Estimates from a network trained on simulations for materials that may not exist (not calculations):

BiV3O9 (#11), v_{V}^0 center, V-rich limit by ML-r2SCAN -> change in total magnetic moment 0.97 Bohr magnetons
Ta5Si3 (#140), V_{Ta}^0 center, Ta-rich limit by ML-r2SCAN -> change in total magnetic moment 0.00 Bohr magnetons
ThSb4Se8 (F-43m), neutral Se vacancy, Se-rich by ML-r2SCAN+rVV10 -> change in total magnetic moment 0.01 Bohr magnetons
ScPd2Si2 (#139), V_{Sc}^0 center, Sc-rich limit by ML-r2SCAN -> change in total magnetic moment 0.00 Bohr magnetons
KPbP3O9 (P-1), neutral Pb vacancy, Pb-rich by ML-r2SCAN -> change in total magnetic moment 0.09 Bohr magnetons
Sc5SeS5 (#12), V_{Se}^0 center, Se-rich limit by ML-r2SCAN -> change in total magnetic moment 0.01 Bohr magnetons
Cu2Ag5PSe2O12 (#9), V_{Se}^0 center, Se-rich limit by ML-r2SCAN -> change in total magnetic moment 0.40 Bohr magnetons
CaTi3Al4O12 (#204), V_{Ti}^0 center, Ti-rich limit by ML-r2SCAN+U -> change in total magnetic moment -1.58 Bohr magnetons